A fitted model's guesses (not calculations).

We ran ML-r2SCAN on cubic Ta4C3N in Pm-3m, no. 221 and found that its isochoric specific heat at 298 K is 0.194 J/(g K).
We ran ML-r2SCAN on triclinic SrCa2Si3AsPt2 in P-1, no. 2 and found that its isochoric specific heat at 298 K is 0.292 J/(g K).
When TbOBr in P21/c is calculated with ML-r2SCAN+rVV10, the isochoric specific heat at 298 K is 0.256 J/(g K).
When hexagonal Sc2Al in P63/mmc, no. 194 is calculated with ML-r2SCAN, the isochoric specific heat at 298 K is 0.601 J/(g K).
When monoclinic Sc2Ta2O7Cl2 in C2/m, no. 12 is calculated with ML-r2SCAN, the isochoric specific heat at 298 K is 0.397 J/(g K).
We ran ML-r2SCAN on monoclinic La(SeO4)Cl in C2/m, no. 12 and found that its isochoric specific heat at 298 K is 0.433 J/(g K).
We ran ML-r2SCAN+rVV10 on orthorhombic KSe3 in P21212, no. 18 and found that its isochoric specific heat at 298 K is 0.345 J/(g K).
We ran ML-r2SCAN+U on TbAsO4 in I4122 and found that its isochoric specific heat at 298 K is 0.371 J/(g K).
When LiHoS2 in R-3m is calculated with ML-r2SCAN, the isochoric specific heat at 298 K is 0.394 J/(g K).
We ran ML-r2SCAN+U on Ge4SiO4Se6 in I-4 and found that its isochoric specific heat at 298 K is 0.367 J/(g K).
We ran ML-r2SCAN on hexagonal Hf3Nb2Si3 in P63/mcm, no. 193 and found that its isochoric specific heat at 298 K is 0.222 J/(g K).
We ran ML-r2SCAN on Mn8Rh4B in Fd-3m and found that its isochoric specific heat at 298 K is 0.344 J/(g K).
We ran ML-r2SCAN+rVV10 on monoclinic Sb2Te5 in C2/c, no. 15 and found that its isochoric specific heat at 298 K is 0.194 J/(g K).
We ran ML-r2SCAN on cubic Zr4Co2N in Fd-3m, no. 227 and found that its isochoric specific heat at 298 K is 0.316 J/(g K).
We ran ML-r2SCAN on Ba3Cu2Fe2O5Se2 in I4/mmm and found that its isochoric specific heat at 298 K is 0.354 J/(g K).
When orthorhombic K3Gd2AlF12 in Pnma, no. 62 is calculated with ML-r2SCAN, the isochoric specific heat at 298 K is 0.563 J/(g K).